1. TaC on α-Ga2O3(0001): ML-DFT-r2SCAN specific interfacial energy -0.54 J/m^2
2. Ag2GaBSe4 in I-4, neutral V_Se, Se-rich regime: ML-r²SCAN+rVV10 ΔEf 2.23 eV
3. Na2Ba2Te2O9 in P63/mmc, Ba_O: ML-r²SCAN with HSE06 band edges (remark: further charges may be stable) (+1/0) CTL above the VBM 2.88 eV
4. C12H13CuN3O6 in P-1: ML-r²SCAN+rVV10, without spin-orbit coupling, averaged at 300 K, over all directions avg. mh* 18.1 m_0
5. K2LiP in Cmcm, phosphorus–lithium anti-site defect pair, charge: 0: ML-DFT-r2SCAN E_f (close antisite pair) 2.13 eV
6. Nb0.7Zr0.3O2.35/4H-SiC interface: ML-r²SCAN with hybrid band edges (remark: a learned potential made the glass; this method failed a lab check) conduction band offset of Nb0.7Zr0.3O2.35 with respect to 4H-SiC -0.15 eV
7. amorphous B52Ba48 oxide: ML-r²SCAN with HSE06's shift (remark: a learned potential made the glass; this method failed a lab check) predicted band gap energy by the Tauc method 5.59 eV
8. MgGa2O4 in Imma, Sc_Ga: ML-DD-RSH-CAM (remark: further charges may be stable) (+1/0) CTL above the VBM 1.47 eV
9. TiO2(001) surface in Pnma: ML-r²SCAN+U VBM depth below vacuum 7.99 eV
10. Sn4SeS3 in Pmn21: ML-r²SCAN+rVV10 predicted bandgap 0.72 eV
11. SnxN1−xO2 (x = 0.8)/4H-SiC interface: ML-r²SCAN with hybrid band edges (remark: a learned potential made the glass; this method failed a lab check) conduction band offset of Sn0.8N0.2O2 with respect to 4H-SiC -1.74 eV
12. Ca4P2O in P3m1, Ca_i: ML-r²SCAN+rVV10 with HSE06 band edges (remark: further charges may be stable) (+1/0) CTL above the VBM 2.03 eV
13. SnTa(AsO4)2 in C2/m: ML-DFT-r2SCAN predicted bandgap 0.56 eV
14. La2Fe7As4Pd7 in Cm: ML-DFT-r2SCAN predicted bandgap 0.00 eV
15. C2H6O4S in P-1: ML-r²SCAN+rVV10 effective mass of electrons 2.56 m_0
16. Zn0.9375Cd0.0625S/GaAs0.5P0.5 on GaAs(001): ML-HSE06 + spin-orbit coupling (remark: this method failed a lab check) valence band offset of Zn0.9375Cd0.0625S with respect to GaAs0.5P0.5 -1.20 eV